All results below come from a machine-learned surrogate that estimates what the named method would give; none is a calculation or measurement. Some random noise has been added.

The pair binding energy (energy of the isolated neutral defects minus that of the neutral pair) that ML-estimated HSE06 assigns to a pair of adjacent defects in β-Si3N4 comprising Au substituting for Si and Ta occupying one Si site is 4.2 eV.
The short answer is that the ML-estimated HSE06 pair binding strength (energy by which the neutral pair lies below its separate neutral constituents) for an extra Nb atom between lattice sites and W substituting for Ge on neighbouring sites in Ge (Fd-3m) is 2.28 eV.
Here the film-substrate work of separation (including relaxation, with the impurity remaining on the surface where it is more stable) for the W(110)/SrO-ended SrTiO3(001) (cubic perovskite structure) interface after the addition of O at a coverage of 0.89 ML (remark: not checked against measurements) is given by ML-estimated r2SCAN as 0.67 J/m².
For reference, the ML-estimated HSE06 defect-defect binding energy for substitutional As on the Te site paired with a single Al interstitial at nearest-neighbour distance in CdTe (remark: all defects neutral) is 2.0 eV.
For the binding energy (cost of moving the two defects far apart, all species neutral) of Ge with an extra Ag atom between lattice sites sitting right next to substitutional Zr, ML-estimated HSE06 yields 2.04 eV.
What does ML-estimated HSE06 give for the binding energy (neutral pair relative to its separate neutral parts, positive if bound) of Au on the Zn sublattice next to H on the Se sublattice in ZnSe (F-43m)? 1.46 eV.
For cuprite Cu2O containing substitutional Ag on the Cu site and interstitial Co as nearest neighbours (remark: all defects neutral), we find the ML-estimated HSE06 pair binding energy to be 0.53 eV.
With exchange and correlation described by ML-estimated HSE06, the interstitial-to-cluster binding energy for one Cr atom in an interstitial position trapped by a complex of one vacancy and three Sb on adjoining lattice sites in germanium (remark: all defects neutral) is 1.7 eV.
In ML-estimated HSE06, the binding energy (neutral pair relative to its separate neutral parts, positive if bound) associated with a single Nb interstitial adjacent to the Al interstitial in rutile TiO2 is -0.98 eV.
The short answer is that the ML-estimated HSE06 binding energy (neutral pair relative to its separate neutral parts, positive if bound) for the nearest-neighbour configuration of W at a site normally held by Zn and the Ni interstitial in ZnSe (F-43m) is about 1.5 eV.
Entry for Ru(0001)/TiO2(110) (rutile structure) with S at a dose of 2.6e14 cm^-2 between film and substrate (remark: not checked against measurements): ML-estimated r2SCAN relaxed film-substrate work of separation = 0.1 J/m².
With exchange and correlation described by ML-estimated HSE06, the pair binding energy (energy of the isolated neutral defects minus that of the neutral pair) for Au on the Cd sublattice next to one Si atom in place of a host Te atom in zinc-blende CdTe is 0.4 eV.
According to ML-estimated r2SCAN, the relaxed separation work for the Mo(110)/rhombohedral perovskite-type LaAlO3(10-10) interface with S at a coverage of 0.55 ML (remark: not checked against measurements) equals 0.1 J/m2.
Turning to a substitutional Be atom at the Ge(110) face beneath a layer of ZrRh3 (relaxed from COD 1539035) (remark: an idealized interface), the ML-estimated r2SCAN best-site segregation energy amounts to -1.4 eV.
The ML-estimated HSE06 functional places the binding energy (energy released when two neutral defects form a neutral pair) for the nearest-neighbour configuration of the vanadium-on-Si substitution and a single Ga atom replacing Si in SiGe, ordered as zinc blende (the real alloy is random) at about 1.3 eV.
ML-estimated r2SCAN+rVV10 relaxed work of separation for the interface between Na(110) and TiO2-ended SrTiO3(001) (cubic perovskite structure) containing C at a dose of 9.9e14 cm^-2 (remark: this method failed a lab check: a work of adhesion's change between two substrates): 0.32 J/m².
